These calculated values have been blurred a little, so none is exact

Calculations on N at a Si site in diamond cubic Si with approximate HSE06 yield a ε(+1/0) − E_V of 0.54 eV.
With approximate HSE06, we obtain for Si on In's site next to Si on In's site in In0.5Ga0.5As, with In and Ga in alternate (001) planes (the real alloy is mostly random) a fixed-charge binding energy (q = +2) of -0.57 eV.
With approximate HSE06, we obtain for Ca on Zr's site next to Nb on Zr's site in monoclinic ZrO2 a fixed-charge binding energy for Ca_Zr(-2) + Nb_Zr(+1) → Ca_Zr–Nb_Zr(-1) of 0.88 eV.
Calculations on Hf substituting for Al adjacent to Zr on the Al sublattice in alpha-Al2O3 (R-3c) with approximate HSE06 yield a binding energy with the Fermi level at mid-gap of -0.42 eV.
Calculations on a complex of a single Al atom replacing Ga and Al occupying one Ga site at nearest-neighbour separation in β-Ga2O3 (C2/m) with approximate HSE06 yield a binding energy for E_F pinned at the conduction band's bottom of 0.13 eV.
With approximate r2SCAN, we obtain for interstitial Pt atoms, q = 0 in litharge-type SnO a rate-limiting migration barrier (within the (0 0 1) plane) of 0.63 eV.
Calculations on vanadium (V, which isn't a vacancy) on Si's site next to a vacancy of C in 4H-SiC (P63mc) with approximate DFT-HSE06 yield a transition level below conduction band (-1/-2) of 0.34 eV.
Calculations on La on Hf's site next to Sr on Hf's site in HfZrO4 (Pc) (an ordered alloy) with approximate HSE06 (remark: the host may rearrange around La_Hf–Sr_Hf(-1)) yield a charge transition level (0/-1) below the conduction band minimum of 5.04 eV.
Calculations on Cu_Ni with a neighbouring V_Ni in Ni (fcc) with approximate r2SCAN yield a migration enthalpy (in all three dimensions) of 1.33 eV.
Calculations on the N_C-Sn_C pair in diamond with approximate HSE06 yield an energy of the 0/-1 transition above the valence band top of 4.17 eV.
Calculations on the +2 state of Sn atom at an interstitial site in GaAs (F-43m) (zinc-blende) with approximate r2SCAN yield an activation energy for migration (in all three dimensions) of 1.22 eV.
With approximate r2SCAN, we obtain for Cl on interstitial sites [+1] in BN (hexagonal) (remark: The lowest form's or the saddle's largest moves, in the smaller cell and then in HSE06, add up to over 0.8 Å, so HSE06's value is less sure) an activation energy for migration (within the (0 0 1) plane) of 0.17 eV.